Estimates for ideal, clean interfaces

Cmme Pb2OClF(010) on I4mm Pb2ZrTiO6(110) [perovskite (100)]
functional: ML-r2SCAN+rVV10
ideal work of separation: 0.6 J m⁻²

Fm-3m KBr(100) on Immm Rb2PtS2(001)
functional: ML-r2SCAN+rVV10
ideal work of separation: 0.3 J m⁻²

Fm-3m TiN(100) on Im-3m Fe(111)
functional: ML-r2SCAN+rVV10
ideal work of separation: 3 J m⁻²

orthorhombic ZrSi(010)/tetragonal CuAl2(101) junction
functional: ML-r2SCAN+rVV10
ideal work of separation: 2.5 J m⁻²